Approximate values from a learned model for known or invented materials (not simulated directly).

According to ML-r²SCAN shifted to the HSE06 gap, Lu2MoO9Sr3 (#164) has a direct absorption onset at α = 1 μm⁻¹ of 3.22 eV.
At the ML-r²SCAN+rVV10 shifted to the HSE06 gap level, K2Se2Te (#36) shows a direct absorption onset at α = 1 μm⁻¹ of 1.54 eV.
According to ML-r²SCAN+U shifted to the HSE06 gap, Ca3Mn2O7 (I4/mmm) has a direct absorption onset at α = 1 μm⁻¹ of 2.82 eV.
According to ML-r²SCAN+rVV10 shifted to the HSE06 gap, ClGdH2 (#166) has a direct absorption onset at α = 1 μm⁻¹ of 2.88 eV.
According to ML-r²SCAN+rVV10 shifted to the HSE06 gap, Cl7Hg2Rb3 (#139) has a direct absorption onset at α = 1 μm⁻¹ of 3.15 eV.
At the ML-r²SCAN shifted to the HSE06 gap level, H2Na2Se (#15) shows a direct absorption onset at α = 1 μm⁻¹ of 4.30 eV.
At the ML-r²SCAN+rVV10 shifted to the HSE06 gap level, Y6CrCoO12 (P-1) shows a direct absorption onset at α = 1 μm⁻¹ of 3.43 eV.
According to ML-r²SCAN shifted to the HSE06 gap, Cu3K3Se7Te2Tm (#2) has a direct absorption onset at α = 1 μm⁻¹ of 1.18 eV.